About these data: all values are estimated by a machine-learned model of the named method and are neither calculated nor measured. Some random noise has been added.

The ML-hybrid DFT (HSE06) prediction for the complex binding energy (isolated defects minus complex) for neutral defects of chromium at the silicon position neighboring sulfur at an interstitial site in zinc-blende Si0.5Ge0.5 (F-43m, cubic, chemically ordered alloy) is 1.58 eV.
This section concerns In(101)/YF3(111) (β-YF3 structure) with a sheet density of 1.2e15 S atoms per cm² between film and substrate (remark: this method failed a lab check: a work of adhesion's change between two substrates), whose separation energy per unit area (after relaxation, impurity kept on the side that minimizes the energy) in ML-r2SCAN+rVV10 is 0.6 J/m2.
Our ML-DFT (r2SCAN) estimate of the interfacial work of separation for Sb(0001)/YB6(111) (calcium hexaboride structure) with 8.7 atoms of Ti per square nanometre between film and substrate (remark: not checked against measurements) is 1.8 J/m2.
For the binding energy (positive if they attract) (between neutral defects) of Mn incorporated on the Si sublattice paired with the Zr vacancy in zircon (ZrSiO4), ML-hybrid DFT (HSE06) yields 3.2 eV.
Entry for an extra Nb atom between lattice sites at the interface of SiGe(001) with an overlayer of a-La0.6Sc0.4O1.5 (remark: an idealized interface; a learned potential made the glass): ML-DFT (r2SCAN) interface segregation energy (lowest-energy interface site minus semiconductor bulk site) = about -1.75 eV.
The table lists the ML-hybrid DFT (HSE06) binding energy (positive if they attract) (between neutral defects) for a vacancy of B next to P on N's site in BN (F-43m) as 6.2 eV.
In the case of Ni(001) on TiN(001) (rock salt structure) with Cr at a coverage of 1/3 ML trapped beneath the film (remark: this method has passed no lab check, and failed one on pairs that react), the work of adhesion (energy per area to part the interface into relaxed surfaces, leaving the impurity where the energy is lower) from ML-r2SCAN+rVV10 is about 3.8 J/m2.
Result for the (P(Si)–O(Ge)) defect complex in zinc-blende SiGe (alloy in an ordered configuration), ML-hybrid DFT (HSE06) level, binding energy (positive if they attract) (between neutral defects): about 1.3 eV.
For a system consisting of the vacancy-dopant cluster GaV in silicon-I after capturing the Ag_i defect, the ML-hybrid DFT (HSE06) neutral-interstitial binding energy is 4.6 eV.
In the ML-DFT (r2SCAN) description of Sb(0001) on CaF2(111) (fluorite structure) with Mg at a coverage of 2.29 ML trapped beneath the film (remark: not checked against measurements), the relaxed interfacial work of separation is 0.3 J/m2.
ML-DFT (r2SCAN) puts the interfacial segregation energy for the Co interstitial at the interface between CaGe and Si(110) (remark: an idealized interface) at -1.2 eV.
In ML-hybrid DFT (HSE06), the binding energy (positive if they attract) (between neutral defects) associated with Be on Zn's site next to interstitial Hf in InGaZnO4 (P2/m, an ordered alloy) is 0.9 eV.
In the ML-DFT (r2SCAN) description of S at an interstitial site at the interface of Cu on Si(111) (remark: an idealized interface), the interface segregation energy (lowest-energy interface site minus semiconductor bulk site) is -1.2 eV.
